Crystal, Symmetry, Functional, Result
Ca₂Mg₂S₃Te, C2, ML-HSEsol, electronic permittivity 4.01
As₆Ba₆Mg₆O₁₃V₄, P2₁, ML-r2SCAN, electronic permittivity by r2SCAN 5.78
Al2HfO5, Pbam, ML-r2SCAN, electronic permittivity 3.66
radium calcium arsenide (RaCa₂As₂), P3̄m1, ML-HSE06, electronic permittivity 6.41
PrSeCl, P4/nmm, ML-r²SCAN and r²SCAN+rVV10, electronic permittivity 6.42
Cu₃F₁₆MnPbZn₃, P1, ML-HSE06, electronic permittivity 2.61
indium molybdenum oxide (InMoO₆), P1̄, ML-HSE06, electronic permittivity 3.66
Ge₂SiSn, I4̄2d, ML-HSE06, electronic permittivity 15.1
copper aluminum selenide (CuAl₅Se₈), P4̄2m, ML-r2SCAN, electronic permittivity 5.88
thallium bismuth tin sulfide (TlBiSnS₃), P2₁/m, ML-r²SCAN and r²SCAN+rVV10, electronic permittivity 12.2
calcium lead oxide (Ca₂PbO₄), Pbam, ML-HSE06, electronic permittivity 4.01
magnesium chloride (MgCl₂), P3̄m1, ML-r²SCAN and r²SCAN+rVV10, electronic permittivity 2.76